At the ML-r2SCAN+rVV10 level, P6/mmm La10Si8O3(10-10) on Cmcm YGe(010) (remark: this method failed a lab check) shows a work of separation of 1.71 J/m². According to ML-r2SCAN+rVV10, Cmmm BiTi8O7(010) on Fd-3m MgAl2O4(110) (remark: this method failed a lab check) has a work of separation of 1.50 J/m². According to ML-r2SCAN+rVV10, cubic barium oxide (100)/hexagonal ruthenium(0001), lattice match 2 (remark: this method failed a lab check) has a work of separation of 1.23 J/m². According to ML-r2SCAN+rVV10, hexagonal Sr3GaN3(0001)/trigonal tellurium(10-10) (remark: this method failed a lab check) has a work of separation of 0.72 J/m². According to ML-r2SCAN+rVV10, P6/mmm ThIr5(10-10) on Fd-3m NdGa2(100), fit 3 (remark: this method failed a lab check) has a work of separation of 3.87 J/m². At the ML-r2SCAN+rVV10 level, β-Mg2Si(110)/tetragonal barium titanate (110) (remark: this method failed a lab check) shows a work of separation of 1.61 J/m². According to ML-r2SCAN+rVV10, hexagonal Nb2AlC(0001)/hexagonal silicon nitride (10-10) (remark: this method failed a lab check) has a work of separation of 3.73 J/m². At the ML-r2SCAN+rVV10 level, orthorhombic scandium monosilicide (010)/rhombohedral NaHoS2(0001) (remark: this method failed a lab check) shows a work of separation of 0.62 J/m².